Surrogate-model predictions for real and hypothetical materials (not calculations).

[ML-r2SCAN] Dy5Te6Ir9S10 (Pmm2): reflectance at the dip minimum = 36.0 %
[ML-r2SCAN shifted to the HSE06 gap] Au₂YPuS₄ (P2/m): birefringence Δn at long wavelengths = 0.253
[ML-r2SCAN+rVV10] CaY₂Te₄ (Imma): DOS effective mass m_d* of the conduction band = 0.49 mₑ
[ML-r2SCAN+rVV10] Ra₄BiTe₂Cl (I4/mmm): E_coh (SOC) = 3.70 eV per atom
[ML-r2SCAN+U+rVV10] Ac₄NiMn₃O₁₂ (I4₁/a): largest site-resolved magnetic moment = 3.34 μ_B
[ML-r2SCAN with HSE06 band edges] BaMn(BO₃)₂ (R3̄), substitutional Be impurity at the B site, at the defect's most favorable μ limit (remark: further charges may be stable): charge-state -1 formation energy (E_F at the VB maximum) = 3.10 eV
[ML-r2SCAN+U shifted to the HSE06 gap] K₂Rb₃AcMgV₄O₁₇ (Amm2): predicted absorption onset relative to the band gap = 0.118 eV
[ML-r2SCAN shifted to the HSE06 gap] NaCa4Sb3O12 (Im-3m): ν_d = 38.8